Values estimated by a neural network for known or invented materials (not calculations):

Crystal	Method	Interface energy [J/m²]
O-terminated diamond (111)/HfIr₃ interface	ML-r2SCAN	-2.8
TiGa3 on GaN(0001)	ML-r2SCAN	0.7
BP (001)/NbRh₃ interface	ML-r2SCAN	1.2
AlN (0001)/Ti₂Ga interface	ML-r2SCAN	1.8
β-Ga₂O₃ (010)/Pd₂Si interface	ML-r2SCAN	1.4
Ga₂AsSb (001)/PdCu interface	ML-r2SCAN	-0.2
GaN (0001)/MoNi₃ interface	ML-r2SCAN	2.1
Nb6C5 on InP(001)	ML-r2SCAN	0.8
GaSb (001)/C₄₉-TiSi₂ interface	ML-r2SCAN	1.1
GaP (110)/V₃Ge interface	ML-r2SCAN	0.6
SiGe (001)/YZn₁₂ interface	ML-r2SCAN	0.8
InGaP₂ (001)/TiRh₃ interface	ML-r2SCAN	-0.3
AlGaAs₂ (110)/Ti₂AlC interface	ML-r2SCAN	0.2
GaSb (110)/VSi₂ interface	ML-r2SCAN	1.6
Si (111)/Pd interface	ML-r2SCAN	-4.2
O-terminated diamond (111)/TaSi₂ interface	ML-r2SCAN	-3.4